Surrogate-model predictions

Calculations on I on C's site next to In on Si's site in 3C-SiC in F-43m with ML-predicted HSE06 yield a pair binding energy (EF = Ev + Eg/2, energy cost of separating the pair) of 1.71 eV.
With surrogate HSE06, we obtain for Be on Hf's site next to Sn on Hf's site in monoclinic HfO2 in P21/c a pair binding energy (Be_Hf[2+] + Sn_Hf[0] ⇌ (Be_Hf-Sn_Hf)[2+], energy cost of separating the pair) of 0.38 eV.